Surrogate-model predictions

| Formula | Method | Remark | Work of interfacial separation [J/m2] |
|---|---|---|---|
| Mo<sub>2</sub>C (010) on a LaZn (110) substrate | estimated r2SCAN+rVV10 | - | 3.41 |
| TaP (101) on a DyH<sub>2</sub> (111) substrate | estimated r2SCAN+rVV10 | - | 2.47 |
| PrB<sub>6</sub> (111) on a MgAl<sub>2</sub>C<sub>2</sub> (0001) substrate | estimated r2SCAN+rVV10 | this method failed a lab check: work of separation | 1.63 |
| TiRu (110) on a Ti<sub>5</sub>Si<sub>3</sub> (10-10) substrate | estimated r2SCAN+rVV10 | - | 5.02 |
| Ni<sub>3</sub>Si (100) on an OsSb<sub>2</sub> (010) substrate | estimated r2SCAN+rVV10 | this method failed a lab check: work of separation | 2.88 |
| WC (11-20) on a BiO<sub>2</sub> (100) substrate | estimated r2SCAN+rVV10 | this method failed a lab check: work of separation | 3.85 |
| TaO<sub>2</sub> (100) on a TbAs (100) substrate | estimated r2SCAN+rVV10 | - | 0.91 |
| Cmcm Pd3S(001) on Fd-3m LuIr2(110) | estimated r2SCAN+rVV10 | - | 3.91 |
| Au (111) on a LaTe (100) substrate | estimated r2SCAN+rVV10 | - | 1.83 |
| Hf (10-11) on a LuPd (111) substrate | estimated r2SCAN+rVV10 | - | 3.13 |
| NbO (100) on a CuS<sub>2</sub> (100) substrate | estimated r2SCAN+rVV10 | - | 3.81 |
| Pa-3 CuS2(100) on Fm-3m Pt(100) | estimated r2SCAN+rVV10 | - | 2.15 |